According to ML-r²SCAN, amorphous Co63B26Zr11 (remark: a learned potential made the glass) has a mass density of 7.87 g/cm³. According to ML-r2SCAN+rVV10, amorphous Al61Sn39 oxynitride with 6% N (remark: a learned potential made the glass) has a mass density of 4.83 g/cm³. At the ML-r²SCAN level, iron-cobalt-boron metallic glass (70 at.% Fe, 23 at.% Co and 7 at.% B) (remark: a learned potential made the glass) shows a mass density of 7.79 g/cm³. According to ML-r2SCAN+rVV10, amorphous Ge67Nb19Ti14 oxide (remark: a learned potential made the glass) has a mass density of 3.76 g/cm³. At the ML-r2SCAN+rVV10 level, a-Ge-Mg-O (cation ratio Ge:Mg = 57:43) (remark: a learned potential made the glass) shows a mass density of 4.04 g/cm³. At the ML-r2SCAN+rVV10 level, amorphous germanium-antimony-tellurium-selenium (45 at.% Ge, 17 at.% Sb, 24 at.% Te and 14 at.% Se) (remark: a learned potential made the glass) shows a mass density of 5.43 g/cm³. At the ML-r2SCAN+rVV10 level, a-Ba-Ge-Si-O (cation ratio Ba:Ge:Si = 37:35:28) (remark: a learned potential made the glass) shows a mass density of 4.32 g/cm³. According to ML-r²SCAN, cobalt-scandium-boron-phosphorus metallic glass (75 at.% Co, 5 at.% Sc, 15 at.% B and 5 at.% P) (remark: a learned potential made the glass) has a mass density of 7.82 g/cm³. According to ML-r2SCAN+rVV10, a-Hf-W-O (cation ratio Hf:W = 73:27) (remark: a learned potential made the glass) has a mass density of 8.09 g/cm³. At the ML-r2SCAN+rVV10 level, a-(Te0.58Zr0.42)O2 (remark: a learned potential made the glass) shows a mass density of 5.28 g/cm³. At the ML-r2SCAN+rVV10 level, a-Hf-Al-Sn-O (cation ratio Hf:Al:Sn = 74:20:6) (remark: a learned potential made the glass) shows a mass density of 8.38 g/cm³. According to ML-r2SCAN+rVV10, amorphous titanium-tellurium-sulfur (4 at.% Ti, 79 at.% Te and 17 at.% S) (remark: a learned potential made the glass) has a mass density of 5.24 g/cm³. According to ML-r2SCAN+rVV10, a-Zr-Al-La-Y-O (cation ratio Zr:Al:La:Y = 64:22:8:6) (remark: a learned potential made the glass) has a mass density of 5.16 g/cm³. At the ML-r2SCAN+rVV10 level, amorphous Ta77Sr14Cr9 oxide (remark: a learned potential made the glass) shows a mass density of 6.99 g/cm³. At the ML-r2SCAN+rVV10 level, a-Al-La-Li-O (cation ratio Al:La:Li = 43:35:22) (remark: a learned potential made the glass) shows a mass density of 4.47 g/cm³. According to ML-r²SCAN, amorphous W41Y33Zr20Al6 (remark: a learned potential made the glass) has a mass density of 9.09 g/cm³. At the ML-r2SCAN+rVV10 level, amorphous Fe68Al14La13Hf5 oxide (remark: a learned potential made the glass) shows a mass density of 5.47 g/cm³. According to ML-r2SCAN+rVV10, amorphous indium-phosphorus-sulfur (58 at.% In, 30 at.% P and 12 at.% S) (remark: a learned potential made the glass) has a mass density of 5.59 g/cm³. At the ML-r2SCAN+rVV10 level, a-Si24.7La11.6O57.3N6.4 (remark: a learned potential made the glass) shows a mass density of 3.94 g/cm³. At the ML-r²SCAN level, molybdenum-yttrium-titanium metallic glass (73 at.% Mo, 14 at.% Y and 13 at.% Ti) (remark: a learned potential made the glass) shows a mass density of 8.16 g/cm³. According to ML-r2SCAN+rVV10, a-Al22.8Zr17.9O38N21.4 (remark: a learned potential made the glass) has a mass density of 4.37 g/cm³. According to ML-r2SCAN+rVV10, a-Ta-B-La-O (cation ratio Ta:B:La = 46:32:22) (remark: a learned potential made the glass) has a mass density of 6.18 g/cm³. According to ML-r2SCAN+rVV10, a-IGZO (Zn:In:Ga = 69:20:11) (remark: a learned potential made the glass) has a mass density of 5.84 g/cm³. At the ML-r2SCAN+rVV10 level, amorphous Fe41La26Ge17Ta16 oxide (remark: a learned potential made the glass) shows a mass density of 5.99 g/cm³. According to ML-r2SCAN+rVV10, amorphous Si49Mg21Al16B14 oxide (remark: a learned potential made the glass) has a mass density of 2.49 g/cm³. According to ML-r2SCAN+rVV10, a-Si-Ca-P-O (cation ratio Si:Ca:P = 49:37:14) (remark: a learned potential made the glass) has a mass density of 2.71 g/cm³. At the ML-r2SCAN+rVV10 level, amorphous Zr-doped Nb2O5 (16 cation % Zr) (remark: a learned potential made the glass) shows a mass density of 4.38 g/cm³. According to ML-r2SCAN+rVV10, a-La-Mg-Hf-O (cation ratio La:Mg:Hf = 71:22:7) (remark: a learned potential made the glass) has a mass density of 6.06 g/cm³. According to ML-r2SCAN+rVV10, amorphous Zr75Ta25 oxide (remark: a learned potential made the glass) has a mass density of 6.26 g/cm³. According to ML-r2SCAN+rVV10, a-W-Hf-Si-O (cation ratio W:Hf:Si = 57:26:17) (remark: a learned potential made the glass) has a mass density of 5.56 g/cm³. At the ML-r2SCAN+rVV10 level, amorphous Si69Ta31 oxynitride with 37% N (remark: a learned potential made the glass) shows a mass density of 4.75 g/cm³. At the ML-r²SCAN level, nickel-iron metallic glass (52 at.% Ni and 48 at.% Fe) (remark: a learned potential made the glass) shows a mass density of 8.31 g/cm³.